Properties predicted by machine learning for known or invented materials:

Compound	Space group	Method	R2SCAN gap without the coupling [eV]
CsCdN	P-1	ML-r2SCAN meta-GGA	0.51
LaLi2Ba2AsO7	P2_1/c, monoclinic	ML-r2SCAN meta-GGA	4.03
ordered K2Mg0.5Zn0.5Si0.5Ge0.5Se4	I-42m, tetragonal	ML-r2SCAN meta-GGA	2.22
Ca6B2C4I3N5	R-3m, rhombohedral	ML-r2SCAN meta-GGA	2.67
Ga7Se10	C2, monoclinic	ML-r2SCAN meta-GGA	1.75
Rb6BaBr8	Pc	ML-r2SCAN meta-GGA	5.01
BiSc3Cs4S8	R-3m, rhombohedral	ML-r2SCAN meta-GGA	2.13
Sc3Sb5O12	I-43m, cubic	ML-r2SCAN meta-GGA	3.38
Sr2ZnAs2	Cmc21	ML-r2SCAN meta-GGA	0.91
Ca3In2P4O16	Cmm2, orthorhombic	ML-r2SCAN meta-GGA	4.27
AlNbP2O12S	Cc, monoclinic	ML-r2SCAN meta-GGA	3.12
ScLiS3	Pnma	ML-r2SCAN meta-GGA	1.35